{"compound": "Au1 K3 Pb5 Pd1 Zr1", "space_group": "Pmmn, orthorhombic", "method": "ML-HSE06 hybrid DFT", "predicted band gap [eV]": 0.00}
{"compound": "Ca20 Ge9 O44 Ti3", "space_group": "P1, triclinic", "method": "ML-HSE06 hybrid DFT", "predicted band gap [eV]": 5.16}